TlCd5O(OH)6F5 [P1] by ML-r²SCAN => formation enthalpy -1.55 eV atom⁻¹
junction between BaGe0.25Hf0.75O3 and LaY0.25Lu0.75O3 grown on BaSn0.25Ti0.75O3(001) by an ML model of a dielectric-dependent hybrid with spin–orbit coupling (remark: this method failed a lab check) => conduction-band offset (LaLu0.75Y0.25O3 minus BaHf0.75Ge0.25O3) 1.43 eV
Ag2AlBSe4 [I-4], Ge_B defect by ML-r2SCAN with HSE06 band edges (remark: further charges may be stable) => transition level ε(0/−1) measured from the VBM 1.62 eV
Ca3Au4(12-32) surface [R-3] by ML-r²SCAN => work function φ 3.12 eV
PbSn15S32 [R-3m], Pb_S + S_Pb antisite pair, charge: 0 by ML-r2SCAN+rVV10 => formation energy of a close antisite pair 2.94 eV
amorphous 91.3CaO–8.7In2O3 (mol%) by ML-r2SCAN+rVV10 (remark: a learned potential made the glass) => ΔE_form -2.76 eV atom⁻¹
Ca4Sc3Si3Bi14 [P-4m2] by ML-r2SCAN+rVV10 => K0 50.3 GPa
Sr2InRuO6 [R-3] by ML-r²SCAN => hole effective mass mh* 2.54 m_0
CsAgBrCl(103) surface [P4/nmm], from the bulk band edges by ML-r2SCAN+rVV10 => valence band maximum below the vacuum level 5.49 eV
Sr2MgGa8PbO16 [P-1] by ML-r²SCAN => low-frequency dielectric constant 13.7
Sr2Mo2O5 [R-3m] by ML-r²SCAN => estimated band gap 0.09 eV
Co12Rh3Pt [R3m] by ML-r²SCAN => K0 220 GPa